Ge20H14N2O8 [P-1] / ML-r²SCAN / bandgap (r2SCAN, SOC not included): 1.82 eV
C10H2Cl4F3NO2 [P-1] / ML-r²SCAN+rVV10 / cohesive energy (E_coh): 5.04 eV atom⁻¹
PtCuAu2 [P4/mmm] / ML-r²SCAN / T_D: 207 K
Na2HgO2(001) (I4/mmm)/GaAs(111)B (F-43m) / ML-r²SCAN+rVV10 with HSE06 band edges / conduction band offset (film relative to the substrate): -0.40 eV